Values estimated by a neural network for known or invented materials.

Task: estimate the ML-HSE06 result for CTi3O8 (P2, no. 3).
Answer: low-frequency dielectric constant 35.6

Q: What does ML-r²SCAN give for a film of NiAs2 on BeTe(001)?
A: The interface energy E_int is 1.11 J m⁻².